Surrogate-model predictions for real and hypothetical materials:

Task: estimate the ML-r2SCAN+U and HSE06 result for triclinic Al₃Cr₆In₂NiO₁₈ [#2].
Answer: high-frequency dielectric constant 4.31

Task: estimate the ML-r²SCAN result for cubic NdBe [#221].
Answer: resistivity ρ at 300 K 58 uOhm cm

Q: What does ML-r2SCAN+rVV10 give for BaCu2Si3 [Cmcm]?
A: The modulus of elasticity in shear is 52 GPa.

Task: estimate the ML-r2SCAN+rVV10 result for the Va_S⁰ defect in monoclinic Li₃Be₆Al₂GaS₁₂ [#14] (S-rich).
Answer: formation enthalpy 3.58 eV

Task: estimate the ML-RPBE result for the (110) surface plane of cubic MgNi₂In [#225].
Answer: adsorption energy of OH calculated with the RPBE functional -0.42 eV

Q: What does ML-r2SCAN+rVV10 give for tetragonal Ga₂AsP(112) [zincblende (110)] on top of trigonal MgAl₂C₂(0001) (remark: this method failed a lab check)?
A: The work of separation is 0.76 J/m^2.

Task: estimate the ML-r²SCAN result for the (112) surface plane of tetragonal ordered Mg₀.₅Zn₀.₅Au₃ [#123].
Answer: work function φ 4.80 eV

Task: estimate the ML-r²SCAN result for Zr5ScSeN9 [P3].
Answer: estimated band gap 0.97 eV

Q: What does ML-r2SCAN+rVV10 give for monoclinic C₅H₄BrSON [#14]?
A: The CBM effective mass is 4.8 m0.

Task: estimate the ML-HSE06 + spin-orbit coupling result for InAs0.875Sb0.125/In0.5Al0.5As0.5625Sb0.4375 on In0.5Al0.5As(001) (remark: this method failed a lab check).
Answer: CBO (In₀.₅Al₀.₅As₀.₅₆₂₅Sb₀.₄₃₇₅ − InAs₀.₈₇₅Sb₀.₁₂₅) 0.91 eV

Q: What does ML-r2SCAN, quasi-harmonic to first order give for tetragonal Re₄Mg₃ [#129]?
A: The direction-averaged linear expansion coefficient αL(300 K) computed with the r2SCAN functional is 9.6 ppm/°C.

Task: estimate the ML-RPBE result for the (100) surface plane of orthorhombic SrSnGeSb [#63].
Answer: RPBE-calculated carbon adsorption energy ΔE_C* 3.86 eV

Task: estimate the ML-r2SCAN with HSE06 band edges result for the Va_Nd defect in orthorhombic neodymium borate [#62] (in the growth that favours it most) (remark: further charges may be stable).
Answer: formation energy (EF = Eg/2) 1.39 eV

Q: What does ML-r²SCAN give for the (201̄) surface plane of monoclinic La₂NiSn₃ [#8]?
A: The surface formation energy is 0.74 J/m^2.

Task: estimate the ML-r2SCAN+rVV10 result for NbTl2FeW6Se17 [P-6m2].
Answer: estimated band gap 0.00 eV

Task: estimate the ML-r2SCAN+rVV10 result for CsHgBr3 [C2/c].
Answer: B0 17.2 GPa

Task: estimate the ML-r²SCAN result for the Ga–Ca antisite pair in orthorhombic SrCa₂Ga [#63] (charge: 0).
Answer: formation energy of a close antisite pair 1.68 eV

Q: What does ML-r2SCAN+rVV10 give for the (01-12) surface of CaCd2As6O18 [R-3m]?
A: The surface formation energy is 1.17 J/m^2.

Task: estimate the ML-r²SCAN result for the amorphous SiO₂/HfO₂ interface modified by an oxide layer of 75 at.% Zr and 25 at.% Ce on a cation basis (remark: a learned potential made the glass; this method failed a lab check; the HfO2 is largely crystalline).
Answer: change in threshold voltage -0.294 V

Task: estimate the ML model of a calculation of effective masses (r2SCAN on HSE06's structure, without spin-orbit coupling) result for monoclinic Be₃Ga₄Si₃B₂P₁₂ [#7].
Answer: avg. mh* 0.47 m0

Task: estimate the ML-r2SCAN+rVV10 result for orthorhombic MgGa₄MoIr [#29].
Answer: estimated band gap 0.00 eV

Q: What does ML-r2SCAN+rVV10 give for glassy Sb₃Te₇₁Se₂₆ (remark: a learned potential made the glass)?
A: The mass density ρm is 5.49 g/cm3.

Q: What does ML-HSE06 give for glassy Ga₁₇Si₉S₆₀Te₁₄ (remark: a learned potential made the glass)?
A: The estimated E_gap (excl. tail states) is 1.98 eV.

Q: What does ML-r²SCAN give for orthorhombic Nb₆Mn₅V [#71]?
A: The Drude plasma frequency is 4.25 eV.